Estimated by a model fitted to DFT

compound & space group & system & functional & remark & result \\
\hline
BN & No. 216 & complex of a lithium interstitial and a titanium dopant on a boron site & surrogate HSE06 & shallow levels aren't counted & E(0/1−) - E$_{VBM}$ 5.61 eV \\
HfO2 & Pca21 & Mn migration by the interstitial mechanism, polar orthorhombic, charge +4 & ML-r2SCAN & - & migration barrier 2.91 eV \\
alpha-Al2O3 & R-3c & Fe on Al's site next to Zn on Al's site & ML-HSE06 & shallow levels aren't counted & E(1+/0) - E$_{VBM}$ 0.95 eV \\
4H-SiC & No. 186 & complex of a chlorine interstitial and a fluorine dopant on a silicon site & ML-predicted HSE06 & shallow levels aren't counted & E(2+/1+) - E$_{VBM}$ 1.17 eV \\
ZnTe & - & gold interstitial migration, q=+1 & ML-predicted r2SCAN & - & migration barrier 0.37 eV \\
α-quartz SiO2 & P3221 & Sn on Si's site next to Te on O's site & estimated HSE06 & shallow levels aren't counted & E$_{CBM}$ - E(0/1−) 1.81 eV \\
InP & F-43m & Al migration by the interstitial mechanism, zinc-blende, charge +1 & estimated r2SCAN & - & migration barrier 1.22 eV \\
rhombohedral AlLaO$_{3}$ & No. 167 & complex of a silicon dopant on an oxygen site and a calcium dopant on an aluminum site & surrogate HSE06 & - & binding energy for ($\mathrm{Ca_{Al}}$–$\mathrm{Si_{O}}$)$^{••••••}$ from $\mathrm{Ca_{Al}}^{×}$ + $\mathrm{Si_{O}}^{••••••}$ (positive means attraction) 1.71 eV \\
tetragonal ZrO$_{2}$ & No. 137 & nitrogen interstitial migration, q=+1 & surrogate r2SCAN & - & migration barrier 1.3 eV \\
Si & - & complex of a sodium interstitial and a single vacancy & ML-estimated HSE06 & shallow levels aren't counted & E(1+/0) - E$_{VBM}$ 0.23 eV \\
GaN & - & complex of a tantalum dopant on a gallium site and an iron dopant on a gallium site & ML-HSE06 & - & binding energy for Fermi level at the conduction band minimum (positive means attraction) 0.7 eV \\
wurtzite AlN & P63mc & Nb on Al's site next to W on Al's site & estimated HSE06 & - & binding energy for ($\mathrm{Nb_{Al}}$–$\mathrm{W_{Al}}$)$^{•••••}$ from $\mathrm{Nb_{Al}}^{••}$ + $\mathrm{W_{Al}}^{•••}$ (positive means attraction) -2.55 eV \\
Sc2O3 & Ia-3 & Ag migration by the interstitial mechanism, bixbyite, charge +2 & surrogate r2SCAN & - & migration barrier 1.64 eV \\
zinc-blende SiGe & - & complex of a gallium dopant on a germanium site and an aluminum dopant on a germanium site, an ordered alloy & surrogate HSE06 & - & binding energy for Fermi level in the middle of the gap (positive means attraction) -0.34 eV \\
ZnO & - & complex of a zinc vacancy and a tantalum dopant on a zinc site & ML-HSE06 & - & binding energy for Fermi level at the valence band maximum (positive means attraction) 1.1 eV \\
rutile (TiO$_{2}$) & - & complex of a cobalt interstitial and a gallium dopant on a titanium site & ML-estimated HSE06 & - & binding energy for neutral pair from neutral constituents (positive means attraction) 3.07 eV \\